ML estimates for possibly hypothetical materials (not simulated directly).

ML-r2SCAN with HSE06 band edges run on CuIn2PS2 (No. 119), Pd_P center (remark: further charges may be stable) finished: (0/-) defect level above the top of the valence band = 0.74 eV
ML-HSE06 on a learned potential's paths run on Na3PaO4 (No. 69), oxygen vacancy (Vac_O) diffusion, ion charge: -2, path: the easiest finished: diffusion barrier = 0.82 eV
ML-r2SCAN+rVV10 with HSE06 band edges run on monolayer SnS on Pb(111) (remark: this method failed a lab check) finished: Schottky barrier height for electrons = 0.77 eV
ML-r²SCAN run on amorphous Sn54Zr35Ga11 oxide (remark: a learned potential made the glass) finished: static dielectric constant = 16.5
ML-r2SCAN+rVV10 run on C4H7ON (No. 2), (1-10) facet finished: IP = 5.69 eV
ML-r2SCAN+rVV10 run on melt-quenched amorphous Si28.6Ba12.3O38.4N20.7 (remark: a learned potential made the glass) finished: density = 3.75 g/cm3
ML-r²SCAN run on TbS (No. 221) finished: ħω_p = 4.78 eV
ML-r²SCAN run on melt-quenched amorphous (Hf0.62Sn0.38)O2 (remark: a learned potential made the glass) finished: static dielectric constant = 17.0
ML-r2SCAN+rVV10 run on Tl3CeLa2S6 (No. 12) finished: E_form = -1.75 eV atom⁻¹
ML-r2SCAN+U run on Ba2MgO5 (No. 2) finished: m_e* = 1.03 mₑ
ML-r2SCAN+rVV10 run on Sr2ZnSb2 (Cmc21) (remark: without LO-TO splitting) finished: highest optical phonon frequency at Γ = 182 1/cm
ML-r²SCAN run on Ag2InTe3 (No. 9) finished: E_form = -0.22 eV atom⁻¹
ML-HSE run on Li5TaO5 (C222), (011) surface, from the bulk band edges finished: IP = 6.43 eV
ML-HSE run on NiC10N2H8Br2 (No. 65) finished: high-frequency dielectric constant ε_∞ = 3.23
ML-r2SCAN+rVV10 run on Zn2Sn3Se5Te3 (No. 198), (100) facet finished: IP = 5.53 eV
ML-r2SCAN+rVV10 with HSE06 band edges run on PbS(100) covered by Cr(100) (remark: this method failed a lab check) finished: Schottky barrier height for electrons = -0.14 eV